These calculated values have been blurred a little, so none is exact

{"formula": "θ-Al2O3", "case": "Sb hopping between interstitial positions, 5+ charge state", "xc": "approximate r²SCAN", "migration barrier (along [0 1 0]) [eV]": 2.93}
{"formula": "orthorhombic YF3", "case": "Ag hopping between interstitial positions, 1+ charge state", "xc": "approximate HSE06", "migration barrier (along [0 1 0]) [eV]": 0.54}